Task: estimate the ML-r²SCAN result for C3H7Cl2NO2Pb in P21/c.
Answer: r²SCAN energy gap without spin-orbit interaction 3.6 eV

Q: What does ML-r²SCAN give for monoclinic vanadium pentachloride (VCl5) in P2_1, No. 4?
A: The r²SCAN energy gap without spin-orbit interaction is 1.2 eV.

Task: estimate the ML-r²SCAN result for BaThBr6 in Cc.
Answer: r²SCAN energy gap without spin-orbit interaction 3.7 eV

Task: estimate the ML-r²SCAN result for monoclinic Mg2PaN3 in C2/m, No. 12.
Answer: r²SCAN energy gap without spin-orbit interaction 2.2 eV

Task: estimate the ML-r²SCAN result for YAsS4 in P21/c.
Answer: r²SCAN energy gap without spin-orbit interaction 1.9 eV

Task: estimate the ML-r²SCAN result for cubic K2BiPuO6 in Fm-3m, No. 225.
Answer: r²SCAN energy gap without spin-orbit interaction 1.1 eV

Task: estimate the ML-r²SCAN result for triclinic Sm10H20Cl3NbO2 in P-1, No. 2 (remark: 4f levels left out).
Answer: r²SCAN energy gap without spin-orbit interaction 0.6 eV

Q: What does ML-r²SCAN give for orthorhombic K2PtS2 in Immm, No. 71?
A: The r²SCAN energy gap without spin-orbit interaction is 1.5 eV.

Q: What does ML-r²SCAN give for monoclinic SrLa2C6 in P2_1/c, No. 14?
A: The r²SCAN energy gap without spin-orbit interaction is 0.6 eV.

Task: estimate the ML-r²SCAN result for orthorhombic Rb2PbO3 in Cmc2_1, No. 36.
Answer: r²SCAN energy gap without spin-orbit interaction 1.9 eV

Q: What does ML-r²SCAN give for rhombohedral In3Tl3MgBr8 in R-3m, No. 166?
A: The r²SCAN energy gap without spin-orbit interaction is 2.1 eV.

Q: What does ML-r²SCAN give for orthorhombic Sc17Ir6WO36 in P222_1, No. 17?
A: The r²SCAN energy gap without spin-orbit interaction is 0.9 eV.

Q: What does ML-r²SCAN give for rhombohedral RbLiYF5 in R3m, No. 160?
A: The r²SCAN energy gap without spin-orbit interaction is 7.9 eV.

Q: What does ML-r²SCAN give for tetragonal LiLuW2O8 in I-4, No. 82?
A: The r²SCAN energy gap without spin-orbit interaction is 4.1 eV.

Task: estimate the ML-r²SCAN result for trigonal Nd3ZrCuSiS9 in P312, No. 149 (remark: 4f levels left out).
Answer: r²SCAN energy gap without spin-orbit interaction 1.4 eV

Q: What does ML-r²SCAN give for tetragonal Be3As4H4NF19 in I-4, No. 82?
A: The r²SCAN energy gap without spin-orbit interaction is 6.3 eV.